1. GaCoRuMg in F-43m: ML-DFT (r2SCAN) DOS at EF 0.600 per eV per atom
2. K14Fe3Ag3P5 in P4/nmm: ML-DFT (r2SCAN) interband part of Im ε(ω) at a photon energy of 5 eV 2.68
3. amorphous (Ga2O3)0.282(ZrO2)0.387(In2O3)0.185(Al2O3)0.145: ML-r²SCAN+rVV10 (remark: a learned potential made the glass) average cation coordination number 5.23
4. RbSbTeO6 in Cmmm: ML-r²SCAN shifted to the HSE06 gap refractive index extrapolated to infinite wavelength 1.75
5. As2Se3 (010) covered by TmAu (110): ML-r²SCAN+rVV10 d_min (film–substrate) 2.60 Å
6. calcium orthovanadate in I41/a: ML-hybrid DFT (HSE06) estimated minimum direct band gap 4.79 eV
7. Mg4Rh7P6 in Im-3m: ML-DFT (r2SCAN) elastic stiffness constant C12 114 GPa
8. Cs3MoGa2O6 in C2/m: ML-DFT (r2SCAN) average phonon frequency 275 1/cm
9. C5H3FN2S in P21/c: ML-r²SCAN + spin-orbit coupling VB spin-splitting coefficient α 0.0000 eV Å
10. RbTaOBr2Cl2 in C2: ML-r²SCAN+rVV10 shifted to the HSE06 gap energy at which direct absorption first reaches 1 per micrometre 3.65 eV
11. Ca3Ni3As2 in Pnma: ML-DFT (r2SCAN) average speed of sound 2.96 km s⁻¹
12. UVN4 in Pbam: ML-DFT (r2SCAN) bulk modulus 224 GPa
13. Sc2Pt2AlBi in I-42d: ML-DFT (r2SCAN) Fröhlich electron-phonon coupling parameter for holes 0.285
14. calcium metagermanate in P-1, nitrogen-on-oxygen substitution (N_O), at the defect's most favorable μ limit: ML-r²SCAN with HSE06 band edges (remark: further charges may be stable) energy of formation for net charge -1 with the electron chemical potential at the VBM 5.37 eV
15. BiW2Se6 in C2/m: ML-r²SCAN+rVV10 interband part of Im ε(ω) at a photon energy of 1.5 eV 6.6
16. LaZn4 in I4/mmm: ML-DFT (r2SCAN) B/G 2.16